Learned estimates of DFT results for materials that may not exist

La3Ni gate electrode on amorphous silica by ML-r2SCAN (remark: a learned potential made the glass; this method failed a lab check) -> effective work function 3.1 eV
film of VPd3 on silicon (001), with Al segregation by ML-r2SCAN -> interface energy -0.7 J/m²